Estimated by a model fitted to DFT

Q: What does estimated r²SCAN+rVV10 give for a Ba3SiO5(001) (I4/mcm)/AgYTe2(001) (P-421m) junction?
A: The work of separation is 1.3 J/m².

Q: What does estimated r²SCAN+rVV10 give for a BaHI(001) (P4/nmm)/TeO3(10-11) (R-3c) junction?
A: The work of separation is 0.7 J/m².

Task: estimate the estimated r²SCAN+rVV10 result for Fm-3m YSb(100) on I-42d ZnSnSb2(110) (remark: this method failed a lab check: work of separation).
Answer: work of separation 0.7 J/m²

Task: estimate the estimated r²SCAN+rVV10 result for an InGaP2(100) (P-4m2) [zincblende (110)]/AlGaN2(100) (Pmc21) [wurtzite (11-20)] junction.
Answer: work of separation 1.3 J/m²